Estimates, from a fitted model

# ML-estimated linear thermal expansion coefficient [ppm/K]; ML-estimated fusion temperature [K]
monoclinic SnI₀.₄Br₃.₆ (P2₁/c, No. 14) | 30.2 360
LuBSe3 | 10.3 1338
NiTe₂Zn | 12.9 1092
CrO₆SiTa | 5.0 2081
MoC2 | 5.3 2659
MgSiCo8C5 | 9.9 1573
Na0.99Fe0.2Ni0.8O2 | 13.0 1325
erbium aluminate | 8.3 2190
Na₀.₉₉Fe₀.₄Ni₀.₆O₂ | 11.4 1399
S₁₂W₃Y₂ | 11.3 1139
B₂Co₄Na₆S₁₆Sn₃ | 16.0 1027
trigonal Ca₂.₉₉Nd₀.₀₁P₁.₆Bi₀.₄ (P3̄m1, No. 164) | 15.4 1751
silver hydride | 25.3 696
Na₀.₉₄Ti₀.₂₅Ru₀.₇₅O₂ | 13.8 1411
tetragonal CuGa₂La (P4/nmm, No. 129) | 14.8 1302
Ag₅CePt | 16.4 1272
Cs₃Na₀.₂₅Li₀.₇₅Mo₂O₈ | 29.9 1095
Br₆RbTa | 35.1 677
orthorhombic B₆Hf₅ (Cmmm, No. 65) | 6.3 2813
AlS₆Sm₃ | 12.1 1705
CSeTa₂ | 9.1 2246
Ge₉Mg₃N₁₄ | 4.3 1758
N₀.₉₂Ni₀.₀₈ | 28.3 370
Zn₀.₈₇Cu₁.₁₃ | 19.7 991
Ir₄La₂O₁₁ | 7.3 1765
GaNi2 | 14.2 1286
Ge₃In | 16.3 636
B₂O₇Si₂ | 9.8 1220
IrP₃Si₂ | 5.1 1652
ZrSO4 | 8.1 1346
C₂GaTa₃ | 7.4 2541
P₂S₂₀Sc₄Sn₅ | 11.8 1124